A fitted model's guesses for known or invented materials:

With ML-HSE06, we obtain for CaLaO₂ (I4₁/amd) a predicted bandgap energy of 0.00 eV.
With ML-GW (G0W0@r2SCAN), we obtain for ordered Rb₀.₇₅Na₀.₂₅Si (P-3m1) a predicted bandgap energy of 2.16 eV.
With ML-HSE06, we obtain for As₄Si₃ (P-43m) a predicted bandgap energy of 0.79 eV.
With ML-HSE06, we obtain for P₃Sb (P-1) a predicted bandgap energy of 0.22 eV.
Calculations on Ge₂N₂O (Pnma) with ML-HSE06 yield a predicted bandgap energy of 3.98 eV.
With ML-HSE06, we obtain for F₇NaYb₂ (Cmm2) a predicted bandgap energy of 6.29 eV.
Calculations on ErPS₄ (P-1) with ML-HSE06 (remark: 4f levels left out) yield a predicted bandgap energy of 3.03 eV.
With ML-HSE06, we obtain for Bi₄Cs₄Ga₃Sb₁₂Sn (P6₃mc) a predicted bandgap energy of 0.05 eV.